Surrogate-model predictions

Within ML-predicted DFT-HSE06, the lithium–sodium complex (Li_Zn–Na_Zn) in cubic ZnTe (remark: shallow levels aren't counted) is found to have a (1-/2-) CTL above the VBM of 0.28 eV.
An aluminum atom occupying a gallium lattice site next to a vanadium interstitial defect in alpha-GaN was studied in ML-estimated DFT-HSE06 (remark: shallow levels aren't counted), where its (1+/0) CTL above the VBM equals 2.91 eV.
Interstitial Co next to interstitial F in diamond cubic Si [Fd-3m] was studied in surrogate DFT-HSE06 (remark: shallow levels aren't counted), where its (2+/0) CTL above the VBM equals 0.26 eV.
Within ML-DFT-HSE06, the beryllium–manganese complex (Be_i–Mn_i) in bixbyite In2O3 [Ia-3, #206] (remark: shallow levels aren't counted) is found to have a (5+/4+) CTL above the VBM of 0.87 eV.
Within estimated DFT-HSE06, Ga on Si's site next to vanadium (V, which isn't a vacancy) on Si's site in 4H-SiC [P63mc] (remark: shallow levels aren't counted) is found to have a (1-/2-) CTL above the VBM of 2.56 eV.
Within surrogate DFT-HSE06, the nickel–nickel complex (Ni_i–Ni_i) in zincblende GaAs [F-43m, #216] (remark: shallow levels aren't counted) is found to have a (1+/0) CTL above the VBM of 0.21 eV.
Within ML-predicted DFT-HSE06, a carbon atom occupying an oxygen lattice site next to a vanadium interstitial defect in α-Al2O3 [R-3c, #167] (remark: shallow levels aren't counted) is found to have a (6+/5+) CTL above the VBM of 0.88 eV.
The cobalt–hydrogen complex (Co_i–H_i) in 2H-AlN was studied in ML-predicted DFT-HSE06 (remark: shallow levels aren't counted), where its (0/1-) CTL above the VBM equals 5.21 eV.
Within estimated DFT-HSE06, the yttrium–oxygen complex (Y_Hf–O_i) in monoclinic HfO2 (remark: shallow levels aren't counted) is found to have a (2+/1+) CTL above the VBM of 0.24 eV.
The beryllium–manganese complex (Be_i–Mn_i) in cubic BAs was studied in estimated DFT-HSE06 (remark: shallow levels aren't counted), where its (1+/0) CTL above the VBM equals 1.32 eV.
The magnesium–zirconium complex (Mg_Si–Zr_Si) in β-Si3N4 [P63/m, #176] was studied in surrogate DFT-HSE06 (remark: shallow levels aren't counted), where its (1+/0) CTL above the VBM equals 0.16 eV.
The cadmium–sodium complex (Cd_Ge–Na_Ge) in hexagonal GeO2 was studied in surrogate DFT-HSE06 (remark: shallow levels aren't counted), where its (2-/3-) CTL above the VBM equals 3.54 eV.
Within surrogate DFT-HSE06, the arsenic–silicon complex (As_Hf–Si_Hf) in HfZrO4 [Pc, #7] (an ordered alloy) (remark: shallow levels aren't counted) is found to have a (2+/1+) CTL above the VBM of 0.83 eV.
The barium–vacancy complex (Ba_In–V_P) in zincblende InP was studied in ML-DFT-HSE06 (remark: shallow levels aren't counted), where its (2+/0) CTL above the VBM equals 0.54 eV.
The molybdenum–phosphorus complex (Mo_Ga–P_O) in monoclinic Ga2O3 was studied in ML-estimated DFT-HSE06 (remark: shallow levels aren't counted), where its (5+/3+) CTL above the VBM equals 1.28 eV.
The chromium–fluorine complex (Cr_i–F_i) in CaF2 [Fm-3m, #225] was studied in surrogate DFT-HSE06 (remark: shallow levels aren't counted), where its (2+/1+) CTL above the VBM equals 2.65 eV.
Within ML-predicted DFT-HSE06, the silver–hafnium complex (Ag_Mo–Hf_Mo) in molybdenite (MoS2) [P63/mmc, #194] (remark: shallow levels aren't counted) is found to have a (1-/2-) CTL above the VBM of 0.69 eV.
The carbon–tellurium complex (C_O–Te_O) in α-quartz SiO2 was studied in estimated DFT-HSE06 (remark: shallow levels aren't counted), where its (2+/1+) CTL above the VBM equals 2.08 eV.
Within estimated DFT-HSE06, La on Si's site next to a vacancy of Si in Si2N2O [Cmc21] (remark: shallow levels aren't counted) is found to have a (2-/3-) CTL above the VBM of 3.75 eV.
Ge on Zr's site next to I on O's site in monoclinic ZrO2 [P21/c] was studied in ML-predicted DFT-HSE06 (remark: shallow levels aren't counted), where its (3+/1+) CTL above the VBM equals 0.72 eV.
Within ML-DFT-HSE06, the indium–strontium complex (In_B–Sr_B) in h-BN [P63/mmc, #194] (remark: shallow levels aren't counted) is found to have a (1-/2-) CTL above the VBM of 5.35 eV.
The potassium–phosphorus complex (K_Si–P_Si) in zincblende SiGe (an ordered alloy) was studied in ML-predicted DFT-HSE06 (remark: shallow levels aren't counted), where its (2+/1+) CTL above the VBM equals 0.02 eV.
Within ML-estimated DFT-HSE06, the zinc–chlorine complex (Zn_Sr–Cl_i) in tetragonal SrTiO3 [I4/mcm, #140] (remark: shallow levels aren't counted) is found to have a (0/1-) CTL above the VBM of 2.66 eV.
The silver–antimony complex (Ag_Zn–Sb_Ga) in InGaZnO4 [P2/m, #10] (an ordered alloy) was studied in surrogate DFT-HSE06 (remark: shallow levels aren't counted), where its (2+/1+) CTL above the VBM equals 0.35 eV.